Estimates for ideal, clean interfaces

ML-estimated r2SCAN+rVV10 predicts that PtTe (0001) covered by Li (110) has a W_sep of 1.5 J/m^2.
ML-estimated r2SCAN+rVV10 gives HoTl (100) covered by NbSb2 (20-1) a W_sep of 2.5 J/m^2.
ML-estimated r2SCAN+rVV10 predicts that Po (100) covered by Ta2C (01-11) has a W_sep of 1.6 J/m^2.
ML-estimated r2SCAN+rVV10 gives BaCl2 (001) covered by GaAs (111)A a W_sep of 0.4 J/m^2.